crystal & symmetry & case & functional & remark & result \\
\hline
a-In–Sn–S (60 at.% In, 7 at.% Sn and 33 at.% S) & - & - & ML-r2SCAN with HSE06's shift & a learned potential made the glass; this method failed a lab check & estimated optical band gap E$_{g}$ from the Tauc plot 0.44 eV \\
a-Hf$_{0.6}$La$_{0.27}$Ta$_{0.13}$O$_{x}$ & - & - & ML-r2SCAN with HSE06's shift & a learned potential made the glass; this method failed a lab check & estimated optical band gap E$_{g}$ from the Tauc plot 5.21 eV \\
strontium(001)/S-terminated 211 MAX-structured Ti$_{2}$SC(0001) & - & - & ML-r2SCAN+rVV10 & this method failed a lab check & ideal work of separation (W$_{sep}$) 2.08 J/m2 \\
a-Ni–C–H (12 at.% Ni, 36 at.% C and 52 at.% H, mass density 1.384 g cm⁻³) & - & - & ML-r2SCAN+rVV10 & a learned potential made the glass & energy of formation -0.04 eV per atom \\
PrFeC$_{2}$ & Amm2 & (010) face & ML-DFT (r2SCAN) & - & surface energy 1.55 J/m2 \\
InGaAs$_{2}$(112) [zincblende (110)] on lanthanum zirconate (110) & - & - & ML-r2SCAN+rVV10 & this method failed a lab check & separation work 0.65 J/m2 \\
SiO$_{2}$ & C2/c & H at an interstitial site & an ML model of the study of a defect (r2SCAN, against HSE06's band edges) & further charges may be stable & defect formation energy E$_{f}$ (E$_{F}$ at midgap, most favorable chemical potentials) 1.98 eV \\
a-Y$_{0.74}$Zr$_{0.15}$B$_{0.11}$O$_{x}$ & - & - & ML-r2SCAN+rVV10 & a learned potential made the glass & energy of formation -3.70 eV per atom \\
MgCd2P2 & P3m1 & - & ML-hybrid DFT (HSE06) & - & estimated band-gap energy 1.03 eV \\
Y & P6/mmm & dilute Cu solute & ML-DFT (r2SCAN) & - & solution energy E$_{sol}$ (elemental solute reference) 0.38 eV \\
NaSbO3/Sr0.5Pb0.5TiO3 on LaAl0.75Sc0.25O3(001) & - & - & an ML model of a dielectric-dependent hybrid with spin–orbit coupling & this method failed a lab check & valence-band offset (NaSbO$_{3}$ minus Sr$_{0.5}$Pb$_{0.5}$TiO$_{3}$) -2.10 eV \\
Ta8VZn3PdAu3 & Pmm2 & - & ML-DFT (r2SCAN) & - & Drude plasma energy ħΩ_p 3.13 eV \\
Ba$_{10}$La$_{9}$Mg$_{3}$Cu$_{2}$ & P3m1 & - & ML-DFT (r2SCAN) & - & Drude plasma energy ħΩ_p 1.22 eV \\
film of Ta$_{3}$Pt on a-HfO$_{2}$ & - & - & ML-DFT (r2SCAN) & a learned potential made the glass; this method failed a lab check & effective work function (EWF) 3.80 eV \\
tungsten mononitride (0001) on top of monoclinic hafnium oxide (10$\bar{1}$) & - & - & ML-r2SCAN+rVV10 with HSE06 band edges & this method failed a lab check & Schottky barrier Φ$_{n}$ 1.76 eV \\
HgCaMgTe$_{3}$ & Pnma & - & ML-r2SCAN+rVV10 & - & average electron effective mass 0.32 m₀ \\
BL Zn$_{3}$In$_{2}$Te$_{6}$ & - & - & ML-r2SCAN+rVV10 & this method failed a lab check & interfacial work of separation 0.298 J/m2 \\
MgAl$_{2}$Te$_{2}$Se$_{2}$ & C2 & - & ML-r2SCAN+rVV10 & - & hole effective mass m$_{p}$* 0.96 m₀ \\
Ti$_{3}$Al$_{2}$GaN$_{6}$ & I$\bar{4}$ & - & ML-DFT (r2SCAN) & - & incompressibility 225 GPa \\
ZrOTe & P4/nmm & - & ML-hybrid DFT (HSE06) & - & estimated band-gap energy 1.15 eV \\
LiZnBeYS4 & Pc & (010) surface & ML-DFT (r2SCAN) & - & surface energy 0.51 J/m2 \\
Au2RhZn & P4/mmm & (112) surface & ML-DFT (r2SCAN) & - & surface energy 1.31 J/m2 \\
RbCsHgBr$_{4}$ & P2$_{1}$/m & - & ML-r2SCAN+rVV10 & - & hole effective mass m$_{p}$* 1.33 m₀ \\
junction between Al$_{0.875}$In$_{0.125}$As and Al$_{0.4375}$In$_{0.5625}$P, coherently strained to (001)-oriented GaAs & - & - & ML-HSE06 with spin–orbit coupling & this method failed a lab check & conduction-band offset (In$_{0.5625}$Al$_{0.4375}$P minus In$_{0.125}$Al$_{0.875}$As) 0.03 eV \\
vanadium(110)/antifluorite-structured lithium oxide (111) & - & - & ML-r2SCAN+rVV10 with HSE06 band edges & - & Schottky barrier Φ$_{n}$ 3.84 eV \\
junction between Sr$_{0.5}$Ba$_{0.5}$HfO$_{3}$ and Ca$_{0.5}$Ba$_{0.5}$HfO$_{3}$, coherently strained to (001)-oriented Sr$_{0.5}$Pb$_{0.5}$Sn$_{0.75}$Ti$_{0.25}$O$_{3}$ & - & - & an ML model of a dielectric-dependent hybrid with spin–orbit coupling & this method failed a lab check & valence-band offset (Ba$_{0.5}$Sr$_{0.5}$HfO$_{3}$ minus Ba$_{0.5}$Ca$_{0.5}$HfO$_{3}$) 0.02 eV \\
Ca$_{3}$Ga$_{3}$SbTi$_{2}$O$_{14}$ & P321 & - & ML-DFT (r2SCAN) & - & shear modulus of elasticity 40.5 GPa \\
Pt$_{3}$Ge$_{2}$Au$_{4}$ & P$\bar{3}$m1 & (01$\bar{1}$2) face & ML-r2SCAN+rVV10 & - & surface energy 1.23 J/m2 \\
V$_{6}$NbPt & Pm$\bar{3}$ & - & ML-DFT (r2SCAN) & - & Drude plasma energy ħΩ_p 3.20 eV \\
BaAg$_{2}$SiTe$_{4}$ & I222 & (010) face & ML-RPBE & - & ΔE_H (RPBE) 0.95 eV \\
tetragonal zirconia(001) on hexagonal cadmium selenide (10$\bar{1}$0), coincidence cell 2 & - & - & ML-r2SCAN+rVV10 & this method failed a lab check & separation work 0.50 J/m2 \\
Os(0001) on Ti-ended Ti2AlN(0001) (211 MAX structure) & - & - & ML-r2SCAN+rVV10 & this method failed a lab check & ideal work of separation (W$_{sep}$) 6.34 J/m2 \\